Surrogate-model predictions for possibly hypothetical materials (not calculations).

Compound  Space group  Case  Functional  Remark  Result
amorphous S-Ge-Te (23 at.% Ge and 20 at.% Te, balance S)  -  -  ML-r2SCAN with HSE06's shift  a learned potential made the glass; this method failed a lab check  estimated E_Tauc 1.46 eV
monoclinic strontium aluminum antimonide Sr3Al2Sb4  C2/c  -  ML-r2SCAN+rVV10  -  bulk modulus B 39.2 GPa
triclinic As3F2P5Sn2Zn3  P-1  -  ML-r2SCANh  -  static dielectric constant ε_0 12.7
triclinic C4TeY4 (1-10) surface  P-1  -  ML-r2SCAN+rVV10  -  workfunction 3.01 eV
orthorhombic Hf5Re2Mo2Ir3 intermetallic  Pmmm  (001)-oriented surface  ML-DFT (r2SCAN)  -  workfunction 4.35 eV
amorphous Ge25Se52S23  -  -  ML-DFT (r2SCAN)  a learned potential made the glass  ε_s 6.81
tetragonal VSn2 intermetallic  I4/mcm  (110)-oriented surface  ML-RPBE  -  adsorption energy of atomic nitrogen at the GGA-RPBE level -0.77 eV
SrF2(110)/CaCN2(01-12)  -  -  ML-r2SCAN+rVV10 with HSE06 band edges  -  ΔE_v (SrF2 relative to CaCN2) -4.33 eV
NaCl(100)/BaSnO3(100)  -  -  ML-r2SCAN+rVV10 with HSE06 band edges  -  ΔE_v (NaCl relative to BaSnO3) -0.43 eV
monoclinic AsLa6P2Se3 (11-1) surface  C2/m  -  ML-r2SCAN+rVV10  -  γ_surf 1.01 J m⁻²
BaSi/ZnO(000-1) Schottky junction  -  -  ML-r2SCAN with HSE06 band edges  this method failed a lab check  Schottky barrier Φ_n 0.03 eV
LaIrZn2  Cmcm  -  ML-DFT (r2SCAN)  -  Drude plasma frequency 3.95 eV